Machine-learning estimates, not calculations

At the ML-predicted HSE06 level, F on the As site paired with a As vacancy in charge state -1 in zinc-blende GaAs shows an activation energy for migration of 2.53 eV. According to ML-estimated HSE06, the In_Hf-Cu_i pair in HfO2 in Pca21 has a binding energy when E_F lies at mid-gap of 0.4 eV. At the ML-r2SCAN level, the +1 state of the interstitial Hf atom in SiC (4H) shows a migration barrier of 2.16 eV. According to surrogate r2SCAN, the interstitial B atom in charge state +1 in HfSiO4 in I41/amd (zircon-type) has an energy barrier for diffusion (excluding formation) of 1.38 eV. According to estimated HSE06, substitutional Si on the N site adjacent to the S_N substitutional defect in β-Si3N4 has a binding energy in the neutral charge state of 2.7 eV. According to ML-estimated HSE06, interstitial Li and the P-on-O substitution side by side in beta-Ga2O3 in C2/m has a complex binding energy for total charge +6 of -1.44 eV. At the ML-predicted HSE06 level, the Nb-on-Si substitution next to F occupying one O site in orthorhombic Si2N2O (remark: shallow levels aren't counted) shows a ε(+1/0) referenced to the valence band edge of 2.96 eV. According to ML-estimated HSE06, a single Ga atom replacing Si next to Ag at a site normally held by Si in c-Si has a binding energy of the -1 complex of 0.67 eV.